Surrogate-model predictions

Task: estimate the ML-r2SCAN+rVV10 result for Pm-3m TbMg(100) on Fm-3m PtIn2(111).
Answer: interfacial work of separation 2.5 J/m2

Task: estimate the ML-r2SCAN+rVV10 result for I4/mcm Hf2Si(001) on P4/nmm AcOBr(001) (remark: this method failed a lab check: work of separation).
Answer: interfacial work of separation 0.7 J/m2

Task: estimate the ML-r2SCAN+rVV10 result for Fm-3m Yb(111) on Fd-3m Si(100) (remark: this method failed a lab check: work of separation).
Answer: interfacial work of separation 3 J/m2

Task: estimate the ML-r2SCAN+rVV10 result for Lu2Si2O7 (010) grown on AgGaSe2 (110).
Answer: interfacial work of separation 0.9 J/m2

Task: estimate the ML-r2SCAN+rVV10 result for Pnma TiB(101) on P63/mmc Hf(10-10).
Answer: interfacial work of separation 5.1 J/m2

Q: What does ML-r2SCAN+rVV10 give for MnPd (101) grown on Cr (110)?
A: The interfacial work of separation is 3.5 J/m2.

Task: estimate the ML-r2SCAN+rVV10 result for rhombohedral BaTiO3 (11-20) grown on C-type Pr2O3 (110).
Answer: interfacial work of separation 1.8 J/m2

Q: What does ML-r2SCAN+rVV10 give for Pnma SrY2O4(001) on R3m BaTiO3(11-20)?
A: The interfacial work of separation is 1.6 J/m2.

Task: estimate the ML-r2SCAN+rVV10 result for P63/mmc Er(10-10) on Fm-3m Ca(110).
Answer: interfacial work of separation 1.4 J/m2

Q: What does ML-r2SCAN+rVV10 give for HfSi (001) grown on Li (110)?
A: The interfacial work of separation is 1.8 J/m2.

Task: estimate the ML-r2SCAN+rVV10 result for Cr3C (010) grown on CaCO3 (0001) (remark: this method failed a lab check: work of separation).
Answer: interfacial work of separation 1.5 J/m2

Q: What does ML-r2SCAN+rVV10 give for P42/n Hf3Ge(100) on Pm-3m LiTl(100)?
A: The interfacial work of separation is 2.1 J/m2.

Task: estimate the ML-r2SCAN+rVV10 result for Pt3Si (11-1) grown on NaF (100) (remark: this method failed a lab check: work of separation).
Answer: interfacial work of separation 0.5 J/m2

Q: What does ML-r2SCAN+rVV10 give for TiN (100) grown on TiB (101)?
A: The interfacial work of separation is 3.1 J/m2.

Task: estimate the ML-r2SCAN+rVV10 result for Pd2B (101) grown on ferroelectric orthorhombic ZrO2 (210) (remark: this method failed a lab check: work of separation).
Answer: interfacial work of separation 1.8 J/m2

Task: estimate the ML-r2SCAN+rVV10 result for P-31m Ta2N(10-10) on Fm-3m LaTe(100).
Answer: interfacial work of separation 1.9 J/m2

Task: estimate the ML-r2SCAN+rVV10 result for Cr (110) grown on HfB12 (110).
Answer: interfacial work of separation 5.3 J/m2

Task: estimate the ML-r2SCAN+rVV10 result for hexagonal La (0001) grown on PtSb (10-10).
Answer: interfacial work of separation 2.6 J/m2

Task: estimate the ML-r2SCAN+rVV10 result for F-43m GaN(110) on Fd-3m Si(100).
Answer: interfacial work of separation 2.4 J/m2

Task: estimate the ML-r2SCAN+rVV10 result for RbTbSe2 (0001) grown on cubic GeTe (111).
Answer: interfacial work of separation 0.5 J/m2

Task: estimate the ML-r2SCAN+rVV10 result for Rh(001) on CaMoO4(112) (scheelite structure) (remark: this method failed a lab check: a work of adhesion's change between two substrates).
Answer: interfacial work of separation 1.1 J/m2

Task: estimate the ML-r2SCAN+rVV10 result for LaH2 (110) grown on ZrRh3 (111).
Answer: interfacial work of separation 2.2 J/m2

Task: estimate the ML-r2SCAN+rVV10 result for Hf5Te4 (110) grown on KAuO2 (011) (remark: this method failed a lab check: work of separation).
Answer: interfacial work of separation 1.2 J/m2

Task: estimate the ML-r2SCAN+rVV10 result for ScSi (111) grown on HfS2 (0001) (remark: this method failed a lab check: work of separation).
Answer: interfacial work of separation 0.7 J/m2